Surrogate-model predictions for real and hypothetical materials (not first-principles results).

Q: What does ML-r2SCAN + spin-orbit coupling give for SrGaBO4 [#8]?
A: The r2SCAN band gap with spin-orbit coupling is 4.4 eV.